According to ML-DD-r2SCANH, Ho2SiO5 (P-1) (remark: 4f levels left out) has an estimated bandgap of 7.9 eV.

According to an ML model of a dielectric-dependent hybrid + SOC, the KNbO<sub>3</sub>/Sr<sub>0.5</sub>Pb<sub>0.5</sub>ZrO<sub>3</sub> heterojunction on a (001) SrTiO<sub>3</sub> substrate (remark: this method failed a lab check) has a conduction band offset of the second layer with respect to the first layer of 2.1 eV.

At the ML-HSE06 hybrid DFT level, a F dopant on an O site in MgSiO<sub>3</sub> (C2/c) (remark: further charges may be stable) shows a (0/1-) level relative to the valence band maximum of 5.9 eV.

At the ML-DD-RSH-CAM level, F vacancy in KY3F10 (Fm-3m) (remark: further charges may be stable) shows a (0/1-) level relative to the valence band maximum of 9.3 eV.

At the ML-r2SCAN+rVV10 level, the Re-terminated ReB<sub>2</sub>(0001)–CuPd(110) interface (remark: this method failed a lab check) shows a W<sub>sep</sub> of 4.4 J/m2.

At the ML-RPBE level, the (210) surface of CoZnSb (Pnma) shows a ΔE_C (RPBE) of 3.0 eV.

At the ML-r2SCAN+rVV10 level, monoclinic BiVO<sub>4</sub>(010) covered by body-centered cubic Mo(100) (remark: this method failed a lab check) shows a W<sub>sep</sub> of 2.6 J/m2.

According to an ML model of the study of a defect (r2SCAN+rVV10, against HSE06's band edges, with one trapped carrier's self-interaction removed), a Zn dopant on a Sr site in Sr<sub>5</sub>Sb<sub>2</sub>O<sub>2</sub> (Ima2) (remark: further charges may be stable) has a formation energy of the defect with the Fermi level at mid-gap, under growth conditions that favour it of 1.4 eV.